Estimated by a model fitted to DFT

compound  space group  case  functional  remark  result
4H-SiC  P63mc  Au on C's site next to Ga on C's site  ML-hybrid DFT (HSE06)  shallow levels aren't counted  trap level E$_{t}$ − E$_{v}$ (3-/2-) 3.07 eV
hexagonal GaN  -  C$_{i}$–As$_{N}$  surrogate hybrid DFT (HSE06)  shallow levels aren't counted  trap level E$_{t}$ − E$_{v}$ (-/0) 2.97 eV